Estimates for ideal, clean interfaces

ML-r2SCAN+rVV10 predicts that AgMg(110) on Ni2Si(210) (Co2Si structure) (remark: this method has passed no lab check, and failed one on pairs that react) has a work of separation (WoS) of 2.61 J/m2.
ML-r2SCAN+rVV10 gives Zr5Si3(0001) [P63/mcm] deposited on AlN(10-10) [P63mc] (remark: this method failed a lab check: work of separation) a work of interfacial separation of 2.4 J/m2.
ML-r2SCAN+rVV10 gives ZrC(100) [Fm-3m] deposited on PrN(100) [Fm-3m] (remark: this method failed a lab check: work of separation) a work of interfacial separation of 1.26 J/m2.
ML-r2SCAN+rVV10 predicts that Co2MnSi(211) [Fm-3m] deposited on NiSi(111) [Pnma] has a work of interfacial separation of 3.65 J/m2.
ML-r2SCAN+rVV10 predicts that NbIr(101) [P4/mmm] deposited on Ti5Si4(001) [P41212] has a work of interfacial separation of 4.22 J/m2.
ML-r2SCAN+rVV10 predicts that BaNbO3(111) [Pm-3m] deposited on ScAl3(110) [Pm-3m] has a work of interfacial separation of 2.2 J/m2.
ML-r2SCAN+rVV10 gives P21/c BaO2H2(001) on R-3m La2GeI2(0001) a work of interfacial separation of 0.28 J/m2.
ML-r2SCAN+rVV10 gives Fm-3m ScSe(100) on F-43m NiMnSb(110) a work of interfacial separation of 1.33 J/m2.
ML-r2SCAN+rVV10 predicts that Mg2GeO4(110) [Fd-3m] deposited on LiCoO2(10-14) [R-3m] has a work of interfacial separation of 1.19 J/m2.
ML-r2SCAN+rVV10 predicts that I41md TaAs(103) on Im-3m Ta(100) has a work of interfacial separation of 3.6 J/m2.
ML-r2SCAN+rVV10 gives La(001) in contact with HfN(001) (remark: this method has passed no lab check, and failed one on pairs that react) a work of separation (WoS) of 1.99 J/m2.
ML-r2SCAN+rVV10 predicts that Fd-3m Ca2Nb2O7(110) on F-43m CdSe(110) has a work of interfacial separation of 0.34 J/m2.